Calculated results with some random noise added

monoclinic HfO2 (P21/c), S_O substitution next to an extra, interstitial N atom
functional: approximate HSE06
remark: S_O–N_i(-1) can rearrange into a lower defect; S_O–N_i can rearrange into a lower defect; N_i can rearrange into a lower defect; a level of S_O–N_i may be missing
charge-conserving binding energy for S_O(0) + N_i(-1) → S_O–N_i(-1): 0 eV

sapphire (Al2O3), Ca_Al-Ti_Al complex
functional: approximate HSE06
E_B (neutral): 3.73 eV